Neural-network predictions

With ML-r2SCAN, we obtain for Os₁₀Ta₃Ti₂La₅ (P-62m) a bulk modulus B0 of 179 GPa.
With ML-r2SCAN, we obtain for Y3Pt2Zn9 (Immm) a bulk modulus B0 of 98 GPa.
With ML-r²SCAN+rVV10, we obtain for Hf6BiSb2Se3 (C2/m) a bulk modulus B0 of 106 GPa.
Calculations on Ga₄Ru₃Co (Im-3m) with ML-r2SCAN yield a bulk modulus B0 of 212 GPa.
Calculations on Ta₄Sr₅O₁₅ (P-3c1) with ML-r2SCAN yield a bulk modulus B0 of 137 GPa.
Calculations on TaBi₈Sb₇O₃₂ (P-1) with ML-r²SCAN+U yield a bulk modulus B0 of 107 GPa.
With ML-r²SCAN+rVV10, we obtain for Ti₂CN₄ (P-3m1) a bulk modulus B0 of 163 GPa.
With ML-r2SCAN, we obtain for barium tetraphosphate (Ba₃P₄O₁₃) (P1) a bulk modulus B0 of 50.4 GPa.
With ML-r2SCAN, we obtain for Hf₃LiN₄ (I-43m) a bulk modulus B0 of 218 GPa.
With ML-r²SCAN+rVV10, we obtain for ScSn₃Te₂ (Immm) a bulk modulus B0 of 55 GPa.
With ML-r2SCAN, we obtain for Mn₃BaSi₂ (P6/mmm) a bulk modulus B0 of 61 GPa.
With ML-r²SCAN+D4, we obtain for Y2Nb2GeSi (P4mm) a bulk modulus B0 of 106 GPa.